# Properties predicted by machine learning for known or invented materials (not first-principles results)

We ran ML-r²SCAN+rVV10 on a-Y0.51Al0.49O1.5 (remark: a learned potential made the glass) and found that its mass density (ρ) is 4.27 g/cc.

When a-HfSiOxNy (Hf:Si = 78:22, O:N = 71:29) is calculated with ML-r²SCAN+rVV10 (remark: a learned potential made the glass), the mass density (ρ) is 8.37 g/cc.

We ran ML-r²SCAN+rVV10 on a-Zn0.58Ga0.28Si0.08In0.06O1.25 (remark: a learned potential made the glass) and found that its mass density (ρ) is 5.21 g/cc.

We ran ML-r²SCAN+rVV10 on a-Sn0.9Hf0.1O2 (remark: a learned potential made the glass) and found that its mass density (ρ) is 6.85 g/cc.

When amorphous In74Zn17Ge9 oxide is calculated with ML-r²SCAN+rVV10 (remark: a learned potential made the glass), the mass density (ρ) is 6.52 g/cc.

When amorphous In46As20Si34 is calculated with ML-r²SCAN+rVV10 (remark: a learned potential made the glass), the mass density (ρ) is 5.68 g/cc.

We ran ML-r²SCAN+rVV10 on a-As14Sb22Te64 (remark: a learned potential made the glass) and found that its mass density (ρ) is 5.75 g/cc.

We ran ML-r²SCAN+rVV10 on amorphous Y70B30 oxide (remark: a learned potential made the glass) and found that its mass density (ρ) is 4.58 g/cc.